Predictions of a model fitted to DFT (not simulated directly).

With ML-r2SCAN, we obtain for orthorhombic SnPdMg2 in Pmmn a mean interband ε2 from 800 to 2500 nm of 41.3.